Estimated by a model fitted to DFT

cubic V3Sb(110)/cubic Pt(100) interface by surrogate r2SCAN+rVV10 => W_sep 6.65 J/m^2
cubic ScAl3(110)/orthorhombic V2C(110) interface by surrogate r2SCAN+rVV10 => W_sep 4.31 J/m^2
cubic YIr2(111)/tetragonal Sr2ZnN2(001) interface by surrogate r2SCAN+rVV10 (remark: this method failed a lab check: work of separation) => W_sep 1.89 J/m^2
Hf(0001) on WSi-terminated W5Si3(110) by surrogate r2SCAN+rVV10 (remark: this method has passed no lab check, and failed one on pairs that react) => W_sep 4.4 J/m^2
Pm-3n Mo3Ge(111) on C2/m CuAl(001) by surrogate r2SCAN+rVV10 => W_sep 3.69 J/m^2
Pt(001) on GaN(11−20) by surrogate r2SCAN+rVV10 (remark: this method failed its lab check) => W_sep 2.56 J/m^2
cubic Cr3Si(100)/orthorhombic Ga(001) interface by surrogate r2SCAN+rVV10 => W_sep 3.14 J/m^2
rhombohedral NaHoS2(0001)/cubic CaF2(111) interface by surrogate r2SCAN+rVV10 => W_sep 0.45 J/m^2
C2/m CuAl(10-1) on R-3m RbTmS2(10-11) by surrogate r2SCAN+rVV10 (remark: this method failed a lab check: work of separation) => W_sep 0.92 J/m^2
P2/c InNbO4(010) on F-43m BeS(110) by surrogate r2SCAN+rVV10 => W_sep 0.91 J/m^2
P6/mmm LaCu2(0001) on P6322 BaAl2O4(0001) by surrogate r2SCAN+rVV10 (remark: this method failed a lab check: work of separation) => W_sep 1.61 J/m^2
P6/mmm YSi2(10-10) on Fd-3m LaMg2(110) by surrogate r2SCAN+rVV10 => W_sep 2.24 J/m^2
Im-3m Ir3Ge7(110) on Fm-3m RbBr(110) by surrogate r2SCAN+rVV10 (remark: this method failed a lab check: work of separation) => W_sep 0.46 J/m^2
cubic RuS2(100)/orthorhombic CaTiO3(010) interface by surrogate r2SCAN+rVV10 => W_sep 0.85 J/m^2
Cmcm TaB(111) on Fm-3m LiCl(100) by surrogate r2SCAN+rVV10 (remark: this method failed a lab check: work of separation) => W_sep 0.66 J/m^2
Sn(100) on Sc-ended ScB2(11−21) (aluminium diboride structure) by surrogate r2SCAN+rVV10 (remark: this method has passed no lab check, and failed one on pairs that react) => W_sep 1.71 J/m^2
P63/mmc Re(10-11) on Pm-3m FeNi3(111) by surrogate r2SCAN+rVV10 => W_sep 5.1 J/m^2
cubic PrMg(110)/hexagonal InN(11-20) interface by surrogate r2SCAN+rVV10 (remark: this method failed a lab check: work of separation) => W_sep 2.44 J/m^2
Pt(001) on Mo2C(101) by surrogate r2SCAN+rVV10 (remark: this method has passed no lab check, and failed one on pairs that react) => W_sep 4.57 J/m^2
tetragonal In(001)/cubic InP(100) interface by surrogate r2SCAN+rVV10 (remark: this method failed a lab check: work of separation) => W_sep 1.21 J/m^2
P63/mmc Be(10-11) on Fm-3m Mg2Sn(111) by surrogate r2SCAN+rVV10 (remark: this method failed a lab check: work of separation) => W_sep 1.15 J/m^2
Imma BaAg2(112) on P4/mmm CoPt(001) by surrogate r2SCAN+rVV10 => W_sep 2.44 J/m^2
I4/mmm NbPd3(112) on P-3m1 Tm2O2S(01-11) by surrogate r2SCAN+rVV10 (remark: this method failed a lab check: work of separation) => W_sep 1.89 J/m^2
hexagonal RhTe(10-10)/tetragonal LaOBr(001) interface by surrogate r2SCAN+rVV10 (remark: this method failed a lab check: work of separation) => W_sep 0.18 J/m^2